Machine-learning estimates, not calculations

formula & system & theory & remark & result \\
\hline
GaN & Be$_\text{i}$–Mo$_\text{Ga}$ & estimated HSE06 & shallow levels aren't counted & ε(+5/+4) − E$_{v}$ 0.07 eV \\
beta-Si$_{3}$N$_{4}$ & Sn$_\text{Si}$–Fe$_\text{Si}$ & estimated HSE06 & shallow levels aren't counted & ε(−1/−2) − E$_{v}$ 3.9 eV \\